These calculated values have been blurred a little, so none is exact

Task: estimate the approximate HSE06 result for Be on Ga's site next to Ga on As's site in zinc-blende GaAs (F-43m).
Answer: pair binding energy (Be_Ga′ + Ga_As• + h⁺ → (Be_Ga–Ga_As)•, energy cost of separating the pair) 0.78 eV

Q: What does approximate HSE06 give for the Nb_W-P_Se associate in 2H-WSe2?
A: The trap depth Ec − Et (−/2−) is 0.88 eV.

Q: What does approximate HSE06 give for the V_O-V_O associate in monoclinic ZrO2?
A: The pair binding energy (V_O• + V_O• → (V_O–V_O)••, energy cost of separating the pair) is -0.09 eV.

Task: estimate the approximate HSE06 result for C on N's site next to interstitial H in β-Si3N4 (P63/m).
Answer: pair binding energy (n-type limit, EF = Ec, energy cost of separating the pair) -0.1 eV

Q: What does approximate HSE06 give for the Ga_Ti-H_i associate in rutile (TiO2) (remark: sensitive to the host's soft mode)?
A: The pair binding energy (neutral defects, energy cost of separating the pair) is 3.19 eV.

Task: estimate the approximate HSE06 result for S on O's site next to interstitial Li in monoclinic HfO2 (P21/c) (remark: a level of S_O–Li_i may be missing).
Answer: pair binding energy (S_O•• + Li_i• → (S_O–Li_i)•••, energy cost of separating the pair) -0.24 eV

Q: What does approximate HSE06 give for the Ga_Hf-Mg_Hf associate in HfZrO4 (Pc, monoclinic) (chemically ordered alloy) (remark: the host may rearrange around Ga_Hf–Mg_Hf(0); the host may rearrange around Mg_Hf(0))?
A: The pair binding energy (neutral defects, energy cost of separating the pair) is 0.89 eV.

Q: What does approximate HSE06 give for migration of the Cu interstitial in 3C-SiC (F-43m, cubic) (1+ charge state)?
A: The migration energy (Em) for three-dimensional transport is 1.54 eV.

Q: What does approximate HSE06 give for Al on Si's site next to interstitial Cr in diamond cubic Si (Fd-3m)?
A: The pair binding energy (Al_Si′ + Cr_i• → (Al_Si–Cr_i)×, energy cost of separating the pair) is 0.56 eV.

Task: estimate the approximate HSE06 result for the F_O-V_Si associate in zircon-type HfSiO4 (remark: the host may rearrange around F_O–v_Si(0); F_O–v_Si can rearrange into a lower defect; v_Si can rearrange into a lower defect).
Answer: pair binding energy (F_O• + V_Si′ → (F_O–V_Si)×, energy cost of separating the pair) 2.85 eV

Task: estimate the approximate HSE06 result for Mg on Si's site next to a vacancy of O in alpha-quartz SiO2 (P3221) (remark: the host may rearrange around Mg_Si(0)).
Answer: pair binding energy (neutral defects, energy cost of separating the pair) 5.78 eV

Task: estimate the approximate HSE06 result for the C_O-Zr_Al associate in alpha-Al2O3 (remark: C_O–Zr_Al(+7) has rearranged away from the named sites; C_O–Zr_Al(+7) may not be converged; C_O–Zr_Al(+5) may not be converged; the host may rearrange around C_O–Zr_Al(+5); the host may rearrange around C_O–Zr_Al(+7)).
Answer: trap level Et − Ev (7+/5+) 0.17 eV